# ML estimates for possibly hypothetical materials

Task: estimate the ML-DFT-r2SCAN result for Ta7Al2Pt4Rh10 (space group Pn-3).
Answer: stiffness coefficient c11 364 GPa

Q: What does ML-DFT-r2SCAN give for GaMg2O6Sb (space group R3)?
A: The ν of the strongest IR band is 488 cm-1.